Learned estimates of DFT results for materials that may not exist (not calculations)

Within ML-r2SCAN meta-GGA, Mg2Ga9Bi (space group P4/mmm) is found to have a mean interband ε2 from 800 to 2500 nm of 101.6.